Surrogate-model predictions

crystal; method; remark; work per unit area to separate the interface into two free surfaces [J/m²]
Im-3m W(110) on I-42d AgAlSe2(101); ML-predicted r²SCAN+rVV10; this method failed a lab check: work of separation; 2.05
TaS₂(0001)/Ti₂O(01-11); ML-predicted r²SCAN+rVV10; -; 2.58
Pd₇Se₄(010)/Ti₂AlC(0001); ML-predicted r²SCAN+rVV10; -; 4.19
Pm-3m LaB6(111) on Fm-3m Cu(100); ML-predicted r²SCAN+rVV10; -; 2.3